Estimated by a model fitted to DFT

bulk 2H-WSe2, nearest-neighbor pair of silicon substituting for tungsten and niobium substituting for tungsten by ML-estimated HSE06 -> binding energy of the complex formed via Nb_W(-1) + Si_W(0) + h⁺ → Nb_W–Si_W(0) 0.07 eV
crystalline InGaZnO4, with Ga and Zn ordered in rows, Ge on In's site next to a vacancy of Ga by estimated HSE06 -> binding energy (Fermi level at the conduction band's bottom) 1.07 eV
Hf0.5Zr0.5O2 in hafnia's polar orthorhombic form, with Hf and Zr in alternate (001) planes, 1NN complex of the Ca_Zr substitutional defect with a single Zr vacancy by surrogate HSE06 -> Fermi-level-dependent binding energy at the conduction band's bottom -0.86 eV